# Neural-network predictions for known or invented materials (not simulated directly)

KNiIO6 (P312) | ML-r2SCAN | k²_max (thickness-shear mode): 1.2 %
MgGaPS (R3m) | ML-r2SCAN | k²_max (thickness-shear mode): 0.8 %
Sr2Ag2TePoF2 (P4mm) | ML-r2SCAN | k²_max (thickness-shear mode): 0.0 %
IrSbSe (P213) | ML-r2SCAN | k²_max (thickness-shear mode): 0.0 %
CrGeRuO6 (P42nm) | ML-r²SCAN+U and HSE06 | k²_max (thickness-shear mode): 0.3 %
Bi2MgGeO6 (R3) | ML-r2SCAN | k²_max (thickness-shear mode): 59.1 %
CdTi(SO4)3 (R3c) | ML-r2SCAN | k²_max (thickness-shear mode): 1.2 %
Li2HfO3 (Cmc21) | ML-r2SCAN | k²_max (thickness-shear mode): 16.5 %
Li4V2ZnCu2S9 (P-42m) | ML-r²SCAN and HSE06 | k²_max (thickness-shear mode): 0.6 %
Mg8Sb14Se15S14 (Cm) | ML-r2SCAN | k²_max (thickness-shear mode): 1.5 %
HgIn2TeSe3 (P1) | ML-r²SCAN+rVV10 and r²SCAN | k²_max (thickness-shear mode): 3.7 %
Ca2ZnAs2 (Cmc21) | ML-r²SCAN+rVV10 and r²SCAN | k²_max (thickness-shear mode): 15.5 %
MgBeGe2P4 (I-4) | ML-r2SCAN | k²_max (thickness-shear mode): 0.0 %
BaMg2TeO6 (R3) | ML-r2SCAN | k²_max (thickness-shear mode): 3.7 %
Ba2ZnZrS5 (Cmc21) | ML-r2SCAN | k²_max (thickness-shear mode): 0.6 %
Ba8Mg3Zr4Ge6O31 (P-421m) | ML-r²SCAN and HSE06 | k²_max (thickness-shear mode): 0.4 %
Cs2BeSnS4 (I-42m) | ML-r2SCAN | k²_max (thickness-shear mode): 0.7 %
YSiBS5 (P31) | ML-r2SCAN | k²_max (thickness-shear mode): 1.3 %
Ag2BeSnSe4 (I-4) | ML-r2SCAN | k²_max (thickness-shear mode): 3.6 %
FeAlRh2O6 (R3) | ML-r²SCAN+U and HSE06 | k²_max (thickness-shear mode): 2.1 %
LaPuO3F (P-62c) | ML-r2SCAN | k²_max (thickness-shear mode): 6.2 %
SbSeI (R3m) | ML-r²SCAN+rVV10 and HSE06 | k²_max (thickness-shear mode): 2.7 %
MgGaAlTe3Se (P1) | ML-r²SCAN+rVV10 and r²SCAN | k²_max (thickness-shear mode): 0.7 %
Gd3ScO6 (Cmc21) | ML-r²SCAN+U and HSE06 | k²_max (thickness-shear mode): 2.1 %
Ga4Bi2SbAsSe6 (P1) | ML-r²SCAN+rVV10 and r²SCAN | k²_max (thickness-shear mode): 2.0 %
NbSeBr (R3m) | ML-r²SCAN+rVV10 and HSE06 | k²_max (thickness-shear mode): 0.5 %
SrCaGe14N20 (P1) | ML-r2SCAN | k²_max (thickness-shear mode): 9.9 %
Ba2U4GeO13 (P3m1) | ML-r²SCAN+U and HSE06 | k²_max (thickness-shear mode): 3.4 %
Cu2CaGeTeS3 (Cm) | ML-r2SCAN | k²_max (thickness-shear mode): 9.2 %
Cu3Al3SiSe8 (P-4) | ML-r2SCAN | k²_max (thickness-shear mode): 0.1 %
Mg15Zn7Sb7P9 (Cmc21) | ML-r²SCAN+rVV10 and r²SCAN | k²_max (thickness-shear mode): 0.6 %
Nb4SiTe4S4 (F-43m) | ML-r²SCAN and PBEsol+U | k²_max (thickness-shear mode): 0.1 %